Machine-learning estimates, not calculations

formula	space group	system	theory	remark	result
4H-SiC	P63mc	Cl on C's site next to S on C's site	ML-estimated DFT-HSE06	shallow levels aren't counted	transition level ε(+/0) measured from the VBM 2.89 eV
corundum (Al2O3)	-	Lu-Ga pair (Lu_Al–Ga_O)	ML-estimated DFT-HSE06	-	pair binding energy (p-type limit, EF = Ev, > 0 is attractive) 0.29 eV